Surrogate-model predictions

When cubic TaN (100)/orthorhombic YSi (010) is calculated with ML-r²SCAN+rVV10, the work per unit area to separate the interface into two free surfaces is 1.73 J m⁻².
We ran ML-r²SCAN+rVV10 on Heusler Co2MnSn (111)/hexagonal CaAgAs (10-10) (remark: this method failed a lab check: work of separation) and found that its work per unit area to separate the interface into two free surfaces is 3 J m⁻².
When P6/mmm AlB2(0001) on R-3m Bi2Te3(0001) is calculated with ML-r²SCAN+rVV10 (remark: this method failed a lab check: work of separation), the work per unit area to separate the interface into two free surfaces is 0.39 J m⁻².
When NaCl-type ThGe (100)/tetragonal W5Si3 (100) is calculated with ML-r²SCAN+rVV10, the work per unit area to separate the interface into two free surfaces is 2.21 J m⁻².
When orthorhombic Sb2Se3 (100)/tetragonal AlInAs2 (100) [zincblende (110)] is calculated with ML-r²SCAN+rVV10, the work per unit area to separate the interface into two free surfaces is 0.45 J m⁻².
We ran ML-r²SCAN+rVV10 on tetragonal Ni3P (101)/tetragonal SrAu2O4 (110) (remark: this method failed a lab check: work of separation) and found that its work per unit area to separate the interface into two free surfaces is 3.14 J m⁻².
When L10 MnPt (110)/orthorhombic Cr3C2 (101) is calculated with ML-r²SCAN+rVV10, the work per unit area to separate the interface into two free surfaces is 4 J m⁻².
We ran ML-r²SCAN+rVV10 on hexagonal PdTe (10-10)/hexagonal Nb2GaC (0001) and found that its work per unit area to separate the interface into two free surfaces is 3.27 J m⁻².
When P21/c MoO2(010) on R-3 ZnSnF6(11-20) is calculated with ML-r²SCAN+rVV10 (remark: this method failed a lab check: work of separation), the work per unit area to separate the interface into two free surfaces is 1.13 J m⁻².
We ran ML-r²SCAN+rVV10 on CsCl-type SmRh (100)/cubic ScSe (100) and found that its work per unit area to separate the interface into two free surfaces is 2.2 J m⁻².
We ran ML-r²SCAN+rVV10 on tetragonal Ga2Te5 (101)/orthorhombic LaFeO3 (100) and found that its work per unit area to separate the interface into two free surfaces is 0.93 J m⁻².
When Pnnm CrB4(101) on Pca21 CoAsS(010) is calculated with ML-r²SCAN+rVV10 (remark: this method failed a lab check: work of separation), the work per unit area to separate the interface into two free surfaces is 2.01 J m⁻².
When tetragonal NbP (001)/trigonal ZrTe2 (0001) is calculated with ML-r²SCAN+rVV10, the work per unit area to separate the interface into two free surfaces is 1.88 J m⁻².
We ran ML-r²SCAN+rVV10 on fcc Au (110)/cubic FeCo (110) and found that its work per unit area to separate the interface into two free surfaces is 3.31 J m⁻².
When tetragonal Th2N2Te (101)/orthorhombic Ag2SeO4 (111) is calculated with ML-r²SCAN+rVV10, the work per unit area to separate the interface into two free surfaces is 1.8 J m⁻².
When I-43m Pd16S7(110) on Fm-3m HoTe(100) is calculated with ML-r²SCAN+rVV10, the work per unit area to separate the interface into two free surfaces is 2.2 J m⁻².
When cubic Nb3Ge (100)/orthorhombic CsCuO (100) is calculated with ML-r²SCAN+rVV10 (remark: this method failed a lab check: work of separation), the work per unit area to separate the interface into two free surfaces is 1.46 J m⁻².
We ran ML-r²SCAN+rVV10 on the AlF3 (01−12) (rhombohedral trifluoride structure)–Ni (001) interface (remark: this method failed a lab check: a work of adhesion's change between two substrates) and found that its reversible work per unit area to separate the interface into two free surfaces is 0.49 J m⁻².
We ran ML-r²SCAN+rVV10 on 413 MAX phase AlTi4N3 (0001)/hexagonal Zr5Si3 (0001) and found that its work per unit area to separate the interface into two free surfaces is 4.23 J m⁻².
We ran ML-r²SCAN+rVV10 on Pm-3m RuAl(100) on P4/mbm Nb3B2(100) and found that its work per unit area to separate the interface into two free surfaces is 5.7 J m⁻².
When fcc Rh (100)/body-centered tetragonal In (001) is calculated with ML-r²SCAN+rVV10, the work per unit area to separate the interface into two free surfaces is 3.33 J m⁻².
When hexagonal NbN (10-11)/tetragonal CuAu (001) is calculated with ML-r²SCAN+rVV10, the work per unit area to separate the interface into two free surfaces is 3.28 J m⁻².
We ran ML-r²SCAN+rVV10 on fcc Cu (111)/tetragonal Co2B (101) and found that its work per unit area to separate the interface into two free surfaces is 3.51 J m⁻².
We ran ML-r²SCAN+rVV10 on Fd-3m Y2Ti2O7(100) on P41212 SiO2(001) and found that its work per unit area to separate the interface into two free surfaces is 2.36 J m⁻².
When tetragonal WO3 (001)/orthorhombic AlGaN2 (100) [wurtzite (11-20)] is calculated with ML-r²SCAN+rVV10, the work per unit area to separate the interface into two free surfaces is 1.14 J m⁻².
When cubic SrMg (100)/hexagonal WN (0001) is calculated with ML-r²SCAN+rVV10, the work per unit area to separate the interface into two free surfaces is 3.93 J m⁻².
We ran ML-r²SCAN+rVV10 on orthorhombic NiGe (101)/fergusonite NdNbO4 (22-1) (remark: this method failed a lab check: work of separation) and found that its work per unit area to separate the interface into two free surfaces is 1.23 J m⁻².
We ran ML-r²SCAN+rVV10 on tetragonal KAgO (110)/orthorhombic Ag2BaSnSe4 (010) and found that its work per unit area to separate the interface into two free surfaces is 0.34 J m⁻².
We ran ML-r²SCAN+rVV10 on Pa-3 MgTe2(100) on P21/c LaVO4(001) and found that its work per unit area to separate the interface into two free surfaces is 0.65 J m⁻².
We ran ML-r²SCAN+rVV10 on perovskite Ti3AlC (111)/413 MAX phase AlTi4N3 (0001) and found that its work per unit area to separate the interface into two free surfaces is 5.8 J m⁻².
When hexagonal BaAg5 (10-10)/tetragonal Ba2ZrO4 (110) is calculated with ML-r²SCAN+rVV10 (remark: this method failed a lab check: work of separation), the work per unit area to separate the interface into two free surfaces is 0.89 J m⁻².
When tetragonal MoSi2 (001)/rock-salt NdSb (100) is calculated with ML-r²SCAN+rVV10, the work per unit area to separate the interface into two free surfaces is 1.81 J m⁻².